Estimated by a model fitted to DFT

- TaN(10-10) (P-62m) on top of Co2MnAl(110): ML-r2SCAN+rVV10 interfacial work of separation 3.82 J/m^2
- Fm-3m KH(100) on P-3m1 CaCd2Sb2(0001): ML-r2SCAN+rVV10 interfacial work of separation 0.74 J/m^2
- Bi(01-12) on top of NbAs(101): ML-r2SCAN+rVV10 interfacial work of separation 1.63 J/m^2
- SnF4(001) on top of SrS(100): ML-r2SCAN+rVV10 interfacial work of separation 0.48 J/m^2
- P-6m2 TaN(11-20) on I4/mmm TiGa3(112): ML-r2SCAN+rVV10 interfacial work of separation 3.28 J/m^2
- Pm-3m YZn(110) on I41/a SrZnF4(101): ML-r2SCAN+rVV10 (remark: this method failed a lab check: work of separation) interfacial work of separation 2.29 J/m^2
- Ti3O(0001) on top of Ca2PI(0001): ML-r2SCAN+rVV10 (remark: this method failed a lab check: work of separation) interfacial work of separation 0.82 J/m^2
- Cu2GeTe3(010) on top of CuInSe2(110): ML-r2SCAN+rVV10 (remark: this method failed a lab check: work of separation) interfacial work of separation 0.96 J/m^2